Estimates, from a fitted model

# ML-estimated a-axis lattice constant [ångströms]; ML-estimated modulus of compression [GPa]
RbTmF4 (I41/a) | 6.67 44.6
hexagonal zirconium gallium aluminum germanide Zr5.016Ga2.644Al0.32Ge0.02 (P63/mcm) | 8.21 110
Co0.17Mn0.83Cr2O4 (Fd-3m) | 8.78 201
tetragonal yttrium nickel nitride YNi4N2 (I41/amd) | 6.239 193
tetragonal HgAg2GeS4 (I-42m) | 5.702 57
cubic barium europium zirconium oxide Ba0.57Eu0.43ZrO3 (Pm-3m) | 4.303 148
cubic Sc-In compound ScIn (Pm-3m) | 3.430 68
Mn0.09Fe0.91 (P63/mmc) | 6.121 142
tetragonal hafnium magnesium antimonide HfMgSb (I4/mmm) | 4.155 77
cubic CaAs4Cu3O12 (Im-3) | 9.34 104
tetragonal Co-Zr-La-Bi compound CoZrLa2Bi2 (I-42d) | 8.62 69
Ba2MnNiS4 (P4/nmm) | 5.766 48.3
cubic neodymium bismuth oxide Nd3BiO (Pm-3m) | 4.980 77
hexagonal thallium molybdenum chloride Tl3Mo2Cl9 (P63/mmc) | 6.94 21.2
Sm4NiFe (F-43m) | 11.32 48.9
cubic Ta-Al-Re compound TaAlRe2 (Fm-3m) | 6.104 267
tetragonal K2H4S (I4/mmm) | 5.515 14.0
Ce2As (P-31m) | 4.849 56
tetragonal Er-In-Rh compound Er2InRh (P4/mmm) | 3.895 85
tetragonal Nb0.37Ta0.63BO4 (I41/amd) | 6.38 284
rhombohedral La-Y compound La0.9Y0.1 (R-3m) | 5.823 29.0
hexagonal Y-Fe-Mg compound YFe0.52Mg1.48 (P6/mmm) | 7.56 53
cubic strontium manganese titanium oxide SrMn3Ti4O12 (Im-3) | 6.46 192
Ho4ZnMg (F-43m) | 9.76 49.2
tetragonal O9Tl2V4 (P42/m) | 7.95 38.8
hexagonal platinum iron boride Pt7Fe3B8 (P6/mmm) | 4.852 255
tetragonal barium platinum selenide BaPt2Se2 (I4/mmm) | 5.156 66
cubic Sn-Pt-Rh compound SnPtRh (F-43m) | 5.686 194
hexagonal NbB1.95S0.05 (P6/mmm) | 3.157 290
cubic Nb-Pt-Au compound Nb3Pt0.66Au0.34 (Pm-3n) | 5.367 225
Eu4Si20Cd3 (Pm-3n) | 9.19 83
Ti0.9Hf0.1H2 (Fm-3m) | 4.875 132